At the ML-HSE06 level, copper on the antimony site in cubic Ag1 Ba2 Sb1 (Fm3̄m) (remark: further charges may be stable) shows a transition level above valence band (0/-1) of 0.13 eV.

At the ML-r2SCAN+rVV10 with HSE06 band edges level, vanadium on the magnesium site in tetragonal Ag1 Al1 Mg2 Te4 (I4̄2m) (remark: further charges may be stable) shows a transition level above valence band (0/-1) of 2.58 eV.

At the ML-DD-RSH-CAM level, N on O's site in Mg5(BO3)3F (Pnma) (remark: further charges may be stable) shows a transition level above valence band (0/-1) of 4.69 eV.

At the ML-r2SCAN with HSE06 band edges level, boron on the carbon site in rhombohedral C3 Ga4 (R3̄m) (remark: further charges may be stable) shows a transition level above valence band (0/-1) of 0.04 eV.

At the ML-HSE06 level, an oxygen self-interstitial in monoclinic Ag1 Na3 O4 Ti1 (Cm) (remark: further charges may be stable) shows a transition level above valence band (0/-1) of 1.53 eV.

At the ML-HSE06 level, Hf on Nb's site in Sr2RhNbO6 (I4/m) (remark: further charges may be stable) shows a transition level above valence band (0/-1) of 0.31 eV.

According to ML-HSE06, germanium on the potassium site in trigonal Ba1 Ge1 K2 S4 (P3₁21) (remark: further charges may be stable) has a transition level above valence band (0/-1) of 2.22 eV.

According to ML-r2SCAN+rVV10 with HSE06 band edges, silicon on the arsenic site in orthorhombic As4 Sr3 (Fdd2) (remark: further charges may be stable) has a transition level above valence band (0/-1) of 0.64 eV.